Rough figures, taken from calculations and perturbed at random.

The approximate r2SCAN+rVV10 with HSE06 band edges functional places the n-type Schottky barrier height for I4/mmm NbGa3(001) on I-4 ZnGa2Se4(100) (remark: this method failed a lab check: a barrier's change between two metals on one substrate) at about 1.73 eV.
The value we adopt for the approximate r2SCAN+rVV10 with HSE06 band edges n-type Schottky barrier height of Pt(001) on a HfSiO4(100) substrate is 3.3 eV.
Using approximate r2SCAN+rVV10 with HSE06 band edges, we find that the n-type Schottky barrier height for Ga(001) (Cmce)/MgBr2(0001) (P-3m1) (remark: this method failed a lab check: a barrier's change between two metals on one substrate) is about 1.53 eV.
With exchange and correlation described by approximate r2SCAN with HSE06 band edges, the n-type Schottky barrier height for an YNi3/AlP(001) Schottky junction (remark: this method failed its lab check) is -0.2 eV.
What does approximate r2SCAN+rVV10 with HSE06 band edges give for the n-type Schottky barrier height of Ti2O(01-11) (P-3m1)/SrMg2N2(10-11) (P-3m1) (remark: this method failed a lab check: a barrier's change between two metals on one substrate)? about 1.46 eV.
The approximate r2SCAN+rVV10 with HSE06 band edges n-type Schottky barrier height for Tl(0001) (P63/mmc)/ZnGa2O4(111) (Fd-3m) (remark: this method failed a lab check: a barrier's change between two metals on one substrate) is about 1.11 eV.
